Neural-network predictions.

ML-r2SCAN+rVV10 run on amorphous As29W30Te34Si7 (remark: a learned potential made the glass) finished: formation energy E_f = 0.03 eV/atom
ML-DFT-r2SCAN run on non-crystalline W0.47C0.35Ca0.18 (remark: a learned potential made the glass) finished: formation energy E_f = 0.18 eV/atom
ML-r2SCAN+rVV10 run on amorphous Sn59Zr32La9 oxide (remark: a learned potential made the glass) finished: formation energy E_f = -2.53 eV/atom
ML-r2SCAN+rVV10 run on amorphous Ge34As15Sb8Te43 (remark: a learned potential made the glass) finished: formation energy E_f = 0.07 eV/atom
ML-r2SCAN+rVV10 run on amorphous Y64Ti25Si11 oxide (remark: a learned potential made the glass) finished: formation energy E_f = -3.66 eV/atom
ML-r2SCAN+rVV10 run on Ge0.48S0.31As0.21 glass (remark: a learned potential made the glass) finished: formation energy E_f = -0.04 eV/atom
ML-r2SCAN+rVV10 run on Ge0.43Ga0.33Sb0.24 glass (remark: a learned potential made the glass) finished: formation energy E_f = 0.10 eV/atom
ML-r2SCAN+rVV10 run on amorphous In83W10Si7 oxide (remark: a learned potential made the glass) finished: formation energy E_f = -1.95 eV/atom
ML-r2SCAN+rVV10 run on Ta0.73Bi0.19Si0.08O2.27 glass (remark: a learned potential made the glass) finished: formation energy E_f = -2.80 eV/atom
ML-r2SCAN+rVV10 run on Al0.49Hf0.25Lu0.19Si0.07O1.66 glass (remark: a learned potential made the glass) finished: formation energy E_f = -3.45 eV/atom
ML-r2SCAN+rVV10 run on amorphous Sn48Hf20Zr17Te15 oxide (remark: a learned potential made the glass) finished: formation energy E_f = -2.40 eV/atom
ML-r2SCAN+rVV10 run on P0.62Te0.16S0.14V0.08 glass (remark: a learned potential made the glass) finished: formation energy E_f = -0.07 eV/atom
ML-r2SCAN+rVV10 run on Si0.77Al0.13P0.1O1.98 glass (remark: a learned potential made the glass) finished: formation energy E_f = -2.91 eV/atom
ML-r2SCAN+rVV10 run on aluminum silicon zirconium hafnium oxynitride glass (Si/(Al+Si+Zr+Hf) = 0.3, Zr/(Al+Si+Zr+Hf) = 0.17, Hf/(Al+Si+Zr+Hf) = 0.09, N/(N+O) = 0.09) (remark: a learned potential made the glass) finished: formation energy E_f = -3.05 eV/atom
ML-r2SCAN+rVV10 run on aluminum lanthanum oxynitride glass (La/(Al+La) = 0.28, N/(N+O) = 0.47) (remark: a learned potential made the glass) finished: formation energy E_f = -2.42 eV/atom
ML-r2SCAN+rVV10 run on amorphous Zn96H4 at 2.382 g/cm³ (remark: a learned potential made the glass) finished: formation energy E_f = 0.14 eV/atom